# ML estimates (not simulated directly)

1. amorphous La52Sn33Sc15 oxide: ML-r2SCAN+rVV10 (remark: a learned potential made the glass) energy of formation ΔEf -3.09 eV/atom